We used a machine-learned model to estimate what the named method would give for every value below; these are not calculations or measurements. Some random noise has been added.

Checked the ML-predicted r2SCAN bulk-to-interface segregation energy for the amorphous Al0.8Y0.2O1.5/Ge(001) heterointerface hosting an extra Ag atom between lattice sites (remark: an idealized interface; a learned potential made the glass) and got -1.38 eV.
Question: For polar orthorhombic HfO2 containing the S interstitial and a single Pd interstitial as nearest neighbours, what is the neutral binding energy (referenced to the two isolated neutral defects, positive if pairing is favoured) in ML-predicted HSE06? Answer: 3.8 eV.
With exchange and correlation described by ML-predicted HSE06, the neutral-pair binding energy for the P monovacancy immediately neighbouring Ni at a site normally held by Ga in zinc-blende GaP is about 1.12 eV.
ML-predicted r2SCAN segregation energy (dopant energy at the best interface site minus that inside the semiconductor) for Sb on a host lattice site at the boundary between Si(111) and a film of PdH (relaxed from COD 1539199) (remark: an idealized interface): -0.90 eV.
The ML-predicted r2SCAN prediction for the interface segregation energy (lowest-energy interface site minus semiconductor bulk site) of the Sr/Si(001) heterointerface hosting an extra Mo atom between lattice sites (remark: an idealized interface) is -1.8 eV.
[ML-predicted r2SCAN+rVV10] The interfacial work of separation for O-ended PdCoO2(0001) (delafossite structure) covered first with 1.3e15 atoms/cm² of H and then with Ru(0001) (remark: this method has passed no lab check, and failed one on pairs that react) is about 1.5 J/m².
Evaluating the interfacial dopant segregation energy for the Ta2Si/Si(001) interface with In substituting for Si (remark: an idealized interface) with ML-predicted r2SCAN gives -0.5 eV.
System: one Ru atom in an interstitial position next to substitutional Au in silicon; functional: ML-predicted HSE06; pair dissociation energy (energy needed to split the neutral pair into isolated neutral defects): 1.8 eV.
Using ML-predicted r2SCAN+rVV10, we find that the impurity-modified work of separation for an interface holding a sheet density of 1.2e15 B atoms per cm² between K(110) and anti-CdI2-type Ta2C(01-11) (remark: this method has passed no lab check, and failed one on pairs that react) is about 1.6 J/m2.
For a system consisting of Al3Sc(111) on rhombohedral trifluoride-type AlF3(01-12) with 0.85 ML of N trapped beneath the film (remark: not checked against measurements), the ML-predicted r2SCAN relaxed film-substrate work of separation is 0.9 J/m2.
If ML-predicted HSE06 is used for β-Ga2O3 with an extra H atom between lattice sites sitting right next to Bi at a site normally held by Ga, the resulting pair dissociation energy (energy needed to split the neutral pair into isolated neutral defects) is about 1.27 eV.
Next is a complex of the Li_i defect and a single Ag interstitial at nearest-neighbour separation in tetragonal SrTiO3 (remark: all defects neutral), where ML-predicted HSE06 puts the pairwise binding energy at 0.62 eV.
[ML-predicted HSE06] The binding energy (energy released when two neutral defects form a neutral pair) for the Se-on-F substitution in the first coordination shell of Sb at a site normally held by F in fluorite CaF2 is 2.39 eV.
If you need the interfacial work of separation (both surfaces relaxed, impurity retained by the one that binds it more strongly) for the In(101)/TaSi2(11-21) (C40 structure) interface with an amount of N equivalent to 0.25 ML (remark: not checked against measurements), ML-predicted r2SCAN gives 1.16 J/m2.
